These calculated values have been blurred a little, so none is exact

Q: What does approximate HSE06 give for a tungsten–oxygen defect pair (W_Hf–O_i) in monoclinic HfO2 (P2_1/c) (remark: W_Hf–O_i(+2) is lower with its parts further apart)?
A: The association energy ((W_Hf-O_i)^{2+} from W_Hf^{2+} + O_i^{0}, > 0 is attractive) is -0.39 eV.

Task: estimate the approximate HSE06 result for O on N's site next to Sc on Ga's site in wurtzite GaN (P63mc).
Answer: association energy ((O_N-Sc_Ga)^{+} from O_N^{+} + Sc_Ga^{0}, > 0 is attractive) 0.67 eV

Q: What does approximate HSE06 give for F on O's site next to a vacancy of O in β-Ga2O3 (C2/m)?
A: The association energy ((F_O-Va_O)^{3+} from F_O^{+} + Va_O^{2+}, > 0 is attractive) is -0.78 eV.

Task: estimate the approximate HSE06 result for a germanium–fluorine defect pair (Ge_Si–F_i) in Si.
Answer: association energy ((Ge_Si-F_i)^{+} from Ge_Si^{0} + F_i^{+}, > 0 is attractive) -0.89 eV

Q: What does approximate HSE06 give for an aluminum–vacancy defect pair (Al_Zn–Va_Zn) in zinc oxide (ZnO)?
A: The acceptor level (0/−) above Ev is 0.78 eV.

Task: estimate the approximate r2SCAN result for migration of the arsenic interstitial in diamond-cubic C (q = +1, unpaired electrons: 2) (remark: If the spin changes on the way, to 0 unpaired electrons, the barrier in r2SCAN could be as low as 7.98 eV; If the spin changes on the way, to 0 unpaired electrons, the barrier in HSE06 could be as low as 7.86 eV).
Answer: Em (3D) 8.66 eV

Task: estimate the approximate HSE06 result for migration of the zinc interstitial in magnesium oxide (MgO) (q = 0).
Answer: Em (3D) 0.51 eV

Task: estimate the approximate HSE06 result for a nitrogen–hydrogen defect pair (N_O–H_i) in rutile SnO2 (P4_2/mnm).
Answer: association energy (neutral defects, > 0 is attractive) 2.16 eV

Task: estimate the approximate HSE06 result for an arsenic–fluorine defect pair (As_Si–F_i) in 4H-SiC.
Answer: transition level (2+/0) above Ev 0.77 eV

Q: What does approximate HSE06 give for a carbon–titanium defect pair (C_O–Ti_Zr) in m-ZrO2 (remark: some electrons of C_O–Ti_Zr(-3) may be the host's own)?
A: The triple acceptor level (2−/3−) below Ec is 0.07 eV.

Q: What does approximate HSE06 give for a zinc–vacancy defect pair (Zn_Al–Va_Al) in aluminum nitride (AlN) (remark: Zn_Al–v_Al(-4) may not be converged; Zn_Al–v_Al can rearrange into a lower defect; v_Al can rearrange into a lower defect)?
A: The association energy (Fermi level at the conduction band minimum, > 0 is attractive) is -1.36 eV.

Task: estimate the approximate HSE06 result for a hafnium–vacancy defect pair (Hf_Al–Va_Al) in α-Al2O3 (R-3c) (remark: v_Al(+3) can rearrange into a lower defect; the host may rearrange around v_Al(+3); v_Al can rearrange into a lower defect).
Answer: association energy (Fermi level at the valence band maximum, > 0 is attractive) -0.32 eV

Q: What does approximate HSE06 give for a vacancy–lithium defect pair (Va_Si–Li_i) in low quartz (SiO2) (remark: the host may rearrange around v_Si–Li_i(-1))?
A: The association energy (Fermi level in the middle of the gap, > 0 is attractive) is 3.73 eV.

Task: estimate the approximate HSE06 result for gallium-vacancy-assisted migration of gallium-site aluminum in gallium antimonide (GaSb) (q = -3).
Answer: Em (3D) 1.81 eV

Q: What does approximate HSE06 give for a silicon–vacancy defect pair (Si_Al–Va_O) in rhombohedral LaAlO3 (R-3c)?
A: The association energy ((Si_Al-Va_O)^{2+} from Si_Al^{+} + Va_O^{+}, > 0 is attractive) is -0.44 eV.

Q: What does approximate HSE06 give for B on Si's site next to interstitial F in zinc-blende SiGe (F-43m) (an ordered alloy) (remark: B_Si–F_i(0) can rearrange into a lower defect; B_Si–F_i can rearrange into a lower defect; B_Si(-1) can rearrange into a lower defect; F_i(+1) can rearrange into a lower defect; F_i can rearrange into a lower defect)?
A: The association energy ((B_Si-F_i)^{0} from B_Si^{-} + F_i^{+}, > 0 is attractive) is 0.71 eV.

Q: What does approximate HSE06 give for Ti on Hf's site next to a vacancy of Hf in HfSiO4 (I41/amd) (remark: the host may rearrange around Ti_Hf–v_Hf(+2); the host may rearrange around v_Hf(+2))?
A: The association energy ((Ti_Hf-Va_Hf)^{2+} from Ti_Hf^{0} + Va_Hf^{2+}, > 0 is attractive) is 0.59 eV.

Q: What does approximate HSE06 give for Ta on Hf's site next to interstitial O in HfZrO4 (Pc) (an ordered alloy)?
A: The association energy ((Ta_Hf-O_i)^{+} from Ta_Hf^{+} + O_i^{0}, > 0 is attractive) is 0.21 eV.

Q: What does approximate HSE06 give for a selenium–vacancy defect pair (Se_P–Va_In) in indium phosphide (InP) (remark: Se_P–v_In can rearrange into a lower defect; v_In(0) can rearrange into a lower defect; the host may rearrange around v_In(0); v_In can rearrange into a lower defect)?
A: The association energy (neutral defects, > 0 is attractive) is 1.53 eV.

Q: What does approximate HSE06 give for B on N's site next to Be on B's site in h-BN (P63/mmc)?
A: The association energy (neutral defects, > 0 is attractive) is 2.35 eV.

Q: What does approximate HSE06 give for a nitrogen–sulfur defect pair (N_P–S_P) in gallium phosphide (GaP)?
A: The association energy ((N_P-S_P)^{+} from N_P^{0} + S_P^{+}, > 0 is attractive) is -0.09 eV.

Task: estimate the approximate HSE06 result for a bismuth–indium defect pair (Bi_Ge–In_Ge) in Ge.
Answer: association energy (Fermi level in the middle of the gap, > 0 is attractive) 0.4 eV

Q: What does approximate HSE06 give for a carbon–oxygen defect pair (C_N–O_N) in sinoite (Si2N2O) (remark: C_N–O_N(0) has rearranged away from the named sites)?
A: The association energy (neutral defects, > 0 is attractive) is 3.05 eV.

Q: What does approximate HSE06 give for a silicon–yttrium defect pair (Si_Ge–Y_Ge) in hexagonal GeO2 (remark: Si_Ge–Y_Ge can rearrange into a lower defect; Y_Ge can rearrange into a lower defect)?
A: The association energy (neutral defects, > 0 is attractive) is -0.18 eV.